Rough figures, taken from calculations and perturbed at random.

The approximate r²SCAN value of the E(2-/-) - E_VBM for Al on Si's site next to Ti on Si's site in beta-Si3N4 (P63/m) is 3.8 eV.
Applied to a pair made of Zr substituting for Si and a missing O atom in alpha-quartz silica (remark: Zr_Si–v_O(+2) may not be converged), approximate PBE0 gives the E(0/2+) - E_VBM as about 3.6 eV.
In the approximate r²SCAN description of Zr vacancy in monoclinic ZrO2 (P21/c) (remark: the host may rearrange around v_Zr(-1); v_Zr can rearrange into a lower defect), the E(4-/-) - E_VBM is about 1.8 eV.
Based on approximate PBE0, the E(3-/2-) - E_VBM for a pair made of Mg substituting for Hf and W substituting for Hf in HfZrO₄ (HZO) (Pc, ordered mixed crystal) is estimated at 4.57 eV.
The table lists the approximate HSE06 E(+/2+) - E_VBM for a pair made of S substituting for N and a N self-interstitial in wurtzite aluminum nitride (remark: the host may rearrange around S_N–N_i(+2)) as 1.57 eV.
Question: For a pair made of P substituting for Si and a C self-interstitial in 4H-silicon carbide, what is the E(-/0) - E_VBM in approximate HSE06? Answer: 1.4 eV.
We report the approximate HSE06 E(2+/4+) - E_VBM for a pair made of C substituting for O and Sr substituting for Hf in monoclinic hafnium oxide (P2₁/c) (remark: C_O–Sr_Hf(+4) may not be converged) as 2.18 eV.
The value we adopt for the approximate r²SCAN E(0/+) - E_VBM of a pair made of Ca substituting for Ga and Sn substituting for Ga in β-gallium oxide is about 0.15 eV.
For a system consisting of C on Si's site next to C on Si's site in alpha-quartz SiO2 (P3221) (remark: the host may rearrange around C_Si–C_Si(-1); the host may rearrange around C_Si–C_Si(-2); some electrons of C_Si–C_Si(-2) may be the host's own), the approximate PBE0 E(2-/-) - E_VBM is about 7.1 eV.
For the E(4-/-) - E_VBM for Si vacancy in HfSiO4 (I41/amd) (remark: v_Si(-4) may not be converged; v_Si can rearrange into a lower defect), the approximate PBE0 value is about 3.71 eV.
In this work, the E(3+/4+) - E_VBM for a pair made of N substituting for O and Si substituting for Hf in HfZrO₄ (HZO) (Pc, ordered mixed crystal) (remark: N_O–Si_Hf(+4) has rearranged away from the named sites) at the approximate PBE0 level is about 2.24 eV.
Approximate r²SCAN E(4-/2-) - E_VBM for La on Hf's site next to P on Si's site in HfSiO4 (I41/amd) (remark: La_Hf–P_Si(-4) has rearranged away from the named sites; some electrons of La_Hf–P_Si(-4) may be the host's own; La_Hf–P_Si(-4) may not be converged): 6.24 eV.
Approximate HSE06 E(+/2+) - E_VBM for a pair made of Ca substituting for Hf and N substituting for O in monoclinic hafnium oxide: about 2.09 eV.
In the approximate r²SCAN description of F on O's site next to Sr on Hf's site in HfO2 (Pca21) (remark: the host may rearrange around F_O–Sr_Hf(+1)), the E(-/+) - E_VBM is about 0.1 eV.
